Surrogate-model predictions

Formula; System; Method; Binding energy (positive if they attract) (C_i(-1) + Cr_i(+1) → C_i–Cr_i(0)) [eV]
3C-SiC; Cr at an interstitial site paired with the C self-interstitial; ML-predicted HSE06; 3.58